Properties predicted by machine learning for materials that may not exist (not simulated directly).

Calculations on Eu2Cu(SO4)2(TeO3)2 in P-1 with ML-r²SCAN and HSE06 yield an ε<sub>s</sub> of 10.3. Calculations on HoCuS<sub>2</sub> in Pnma, No. 62 with ML-r2SCAN yield an ε<sub>s</sub> of 14.5.